Au$_{17}$Ba$_4$Ca$_3$In$_2$Zn$_3$ (P$\bar{4}$m2, No. 115)
functional: ML-r2SCAN meta-GGA
zero point energy: 16.4 meV/atom

CsO$_6$PtU (Imma, No. 74)
functional: ML-r2SCAN meta-GGA
zero point energy: 58.8 meV/atom

As$_2$MgSr$_2$ (P$\bar{3}$m1, No. 164)
functional: ML-r²SCAN+rVV10
zero point energy: 25.8 meV/atom

NdO$_{14}$PdSe$_2$Te$_2$Tm (P$\bar{1}$, No. 2)
functional: ML-r2SCAN meta-GGA
zero point energy: 67.7 meV/atom

In$_2$Li$_2$Se$_6$Si (Cc, No. 9)
functional: ML-r2SCAN meta-GGA
zero point energy: 33.0 meV/atom

CdAl2O4 (Fd-3m)
functional: ML-r2SCAN meta-GGA
zero point energy: 79 meV/atom

Ga$_2$Se$_5$ (C2/c, No. 15)
functional: ML-r2SCAN meta-GGA
zero point energy: 27.4 meV/atom

SrS$_2$O$_7$ (strontium pyrosulfate) (P$\bar{1}$, No. 2)
functional: ML-r2SCAN meta-GGA
zero point energy: 93 meV/atom